A fitted model's guesses for possibly hypothetical materials (not simulated directly):

Q: What does ML-r²SCAN+rVV10 give for AgAlBr3Cl (P1)?
A: The E_f is -1.12 eV per atom.